A fitted model's guesses for materials that may not exist (not calculations)

## Si₄C₄HCl(11-20) slab [P3m1, trigonal]
ML-DFT (r2SCAN) results
γ_surf: 2.4 J/m^2

## Cu₂Hf₂Y(301) slab [I4/mmm, tetragonal]
ML-DFT (r2SCAN) results
γ_surf: 1.7 J/m^2

## Cu₆Mn₇Si₂(001) slab [I-4m2, tetragonal]
ML-DFT (r2SCAN) results
γ_surf: 1.7 J/m^2

## AlCo₂Mo(211) slab [Fm-3m, cubic]
ML-DFT (r2SCAN) results
γ_surf: 2.7 J/m^2

## O₇Pa₂Pb₂(110) slab [Cc, monoclinic]
ML-DFT (r2SCAN) results
γ_surf: 0.8 J/m^2

## Co₂RhV₂(100) slab [P4/mbm, tetragonal]
ML-DFT (r2SCAN) results
γ_surf: 2.8 J/m^2

## FeGeNi(20-21) slab [P-62m, hexagonal]
ML-DFT-PBEsol results
γ_surf: 1.8 J/m^2

## MgSiO3 [Cc], (101) surface
ML-r2SCAN+rVV10 results
γ_surf: 1.3 J/m^2